* Ca3 Mn1 O4 in C2/m: ML-r2SCAN+U and HSE06 static dielectric constant 19
* amorphous 37Al2O3·46.6SiO2·16.4MgO: ML-r2SCAN meta-GGA (remark: a learned potential made the glass) formation energy -3.0 eV/atom
* CaCo3O6 in C2/m, (10-1) surface, from the bulk band edges: ML-r2SCAN+U ionization potential 6.0 eV
* Ba9 Bi5 Pd1 Zr1 in P3, (10-11) surface: ML-r2SCAN meta-GGA work function 2.4 eV
* As1 Au1 Ca1 in P63/mmc, (11-23) surface: ML-r2SCAN meta-GGA surface energy 0.7 J/m²
* Fm-3m Li2O (111)/P21/m HfSe3 (001) junction: ML-r2SCAN+rVV10 (remark: this method failed a lab check) work of separation 0.3 J/m²
* amorphous As43Te57: ML-r2SCAN with HSE06's shift (remark: a learned potential made the glass; this method failed a lab check) predicted Tauc gap 0.7 eV
* Al1 B4 Co3 Y2 in P-4m2: ML-r2SCAN meta-GGA plasma frequency 3.4 eV
* Ag2 Mg1 S4 Si1 in Pc, (010) surface: ML-r2SCAN+rVV10 ionization potential 6.1 eV
* Cu2GaAlSe2S2 in C2, N on S's site: ML-r2SCAN with HSE06 band edges (remark: further charges may be stable) transition level above valence band (0/-1) 0.5 eV
* O48 Re1 Sb11 in P1: ML-HSE06 hybrid DFT predicted band gap 2.7 eV
* Ga0.875In0.125As/MgS, pseudomorphic on MgS0.75Te0.25(001): ML-HSE06 + SOC (remark: this method failed a lab check) electron barrier from the first layer into the second 0.9 eV